Estimates, from a fitted model

# ML-estimated refractive index; ML-estimated Vickers hardness H_V [gigapascals]; ML-estimated average atomic volume [Å³/atom]
CsBrCl2 is 1.68 0.388 34.7
GaOF is 1.69 8.6 10.78
Zn$_{0.986}$Bi$_{0.1813}$Sb$_{0.0777}$Te$_{0.755}$ is 3.26 1.62 28.4
Fe$_{2}$Ni$_{0.84}$Mg$_{0.16}$O$_{4}$ is 2.42 8.5 10.34
Co$_{0.67}$S$_{1.9}$Se$_{0.1}$ is 3.74 7.4 15.82
Cl$_{8}$CoZn$_{3}$ is 1.77 1.30 23.5
NO$_{5}$RbTi is 1.83 2.34 14.16
Cr$_{4}$Fe$_{3}$In$_{3}$K$_{4}$O$_{23}$ is 2.00 4.44 15.17
SrWS4 is 2.49 1.68 25.2
Fe$_{0.7}$H$_{2}$Mg$_{0.16}$Mn$_{0.1}$O$_{2}$Zn$_{0.04}$ is 1.74 2.85 8.30
IPrTe is 2.72 1.43 37.5
Li$_{3}$O$_{3}$Sb is 1.87 3.39 12.36
SnNi$_{0.05}$Se$_{0.95}$ is 4.45 0.92 26.5
S$_{15}$Sb$_{2}$Y$_{8}$ is 2.70 2.97 23.0
Ag$_{2}$S$_{3}$Si is 2.41 1.78 21.0
MgZn2Se3 is 2.32 1.52 23.7
Br$_{3}$H$_{3}$OTe is 2.06 0.90 20.1
As$_{3}$Ca$_{5}$ClO$_{12}$ is 1.72 3.63 14.16
EuAuO3 is 2.45 6.6 13.83
SrSc2(SiO4)2 is 1.78 9.4 12.25
(NH4)2PbBr4 is 1.88 0.68 16.19
K$_{2}$O$_{12}$S$_{3}$Sr$_{2}$ is 1.56 1.89 14.29
Ba$_{2}$O$_{12}$Rb$_{2}$S$_{3}$ is 1.58 1.65 15.79
LiY$_{0.51}$Lu$_{0.49}$F$_{4}$ is 1.46 2.61 11.80
K3La3Al5Cr3O18 is 1.97 10.7 11.74
Ba$_{0.01}$Sr$_{0.99}$TiO$_{3}$ (space group Pm-3m) is 2.39 9.5 11.91
Cs$_{3}$NdS$_{12}$W$_{3}$ is 2.37 1.53 29.1
Cs2Se0.08S0.92O4 is 1.55 1.24 20.3
CsWV2HO9 is 1.99 3.83 15.14
Cs2Mg2Cr2.92S0.08O12 is 1.83 3.76 17.03
Li$_{3}$O$_{4}$RbSi (space group P-1) is 1.60 3.89 11.73
Be$_{0.6}$Zn$_{0.4}$S is 2.28 4.48 16.34